Estimates, from a fitted model

For each compound: ML-estimated band gap [electron volts]; ML-estimated bulk modulus K [GPa]
KSb5Se8 = 1.1 27
Cd2GeSnAs4 = 0.38 65
SiTe0.05S1.95 = 3.2 17
Ba3La6Lu2Se15 = 1.9 55
Ag0.6Al1.4Se1.9 = 2.8 51
NaZrAs2S8 = 2.1 22
Rb4Nb2S11 = 2.3 18
CS1.8O0.2 = 4.0 5.6
CdSe0.9O0.1 = 1.6 56
Cd2BiV0.75Ho0.25O6 = 2.8 90
Ge4O3S = 2.0 36
Sr2Co0.2Fe0.8TeO6 = 2.6 150
AlBiSe3 = 1.1 34
Ga0.958Tm0.0343Rh0.0051Se1.0026 = 2.0 34
KErS2O8 = 7.5 45
CsGdGeS4 = 3.5 25
Ag2InCrSe4 = 0.79 55
MgSn0.12Ti0.88O3 = 3.8 170
Zn8Y5O15F = 3.9 140
PtAs3 = 0.55 150
Rb2Zn3S4 = 3.8 34
Cr1.9Al0.1O3 = 3.3 230
Br2O6Zn (P2_1, no. 4) = 4.9 20
Ag1.94H0.06MoI4O14 (C2/c) = 3.1 35
K0.75Rb0.25Ag2SbS3 (P-1, no. 2) = 2.1 24
Mn2BSbO6 = 2.9 150
Sr2ZnAs2 = 1.3 48
DyTeCl = 2.0 36
Sb2Te0.07Se2.93 = 1.1 30
Rb2Ag3Sb3S7 = 2.1 22
Cs2NaBiBr5.96I0.04 = 2.6 16
Sr1.6Ca0.4RuS4 = 0.8 59